At the ML-r²SCAN+U and HSE06 level, tetragonal In3CrF7 [P4/mbm] shows a highest polar longitudinal frequency of 539 cm-1.
At the ML-r²SCAN and r²SCAN+rVV10 level, hexagonal sodium hydride [P6_3mc] shows a highest polar longitudinal frequency of 1051 cm-1.
According to ML-r2SCAN, rhombohedral AuTlS2 [R-3m] has a highest polar longitudinal frequency of 371 cm-1.
At the ML-r²SCAN and r²SCAN+rVV10 level, monoclinic MgIn2S2Se2 [C2] shows a highest polar longitudinal frequency of 360 cm-1.
At the ML-r²SCAN+rVV10 and r²SCAN level, orthorhombic RbBiZnSe3 [Cmcm] shows a highest polar longitudinal frequency of 232 cm-1.
At the ML-r²SCAN and r²SCAN+rVV10 level, orthorhombic Ca3Se2O [Pbam] shows a highest polar longitudinal frequency of 487 cm-1.
According to ML-PBEsol+U, triclinic Ca5RuSe2O5 [P1] has a highest polar longitudinal frequency of 628 cm-1.
At the ML-r²SCAN+rVV10 and r²SCAN level, orthorhombic Ba3InAs3 [Cmc2_1] shows a highest polar longitudinal frequency of 206 cm-1.
At the ML-r²SCAN and r²SCAN+rVV10 level, BaSr2Ca3Sn2S9 [P2/m] shows a highest polar longitudinal frequency of 359 cm-1.
At the ML-r2SCAN level, orthorhombic potassium lead hexanitrocuprate(II) [Pmm2] shows a highest polar longitudinal frequency of 1520 cm-1.
According to ML-r²SCAN and r²SCAN+rVV10, tetragonal Ca2OSe [P4/nmm] has a highest polar longitudinal frequency of 561 cm-1.
At the ML-r2SCAN level, cubic ordered Al0.75Ga0.25P [P-43m] shows a highest polar longitudinal frequency of 482 cm-1.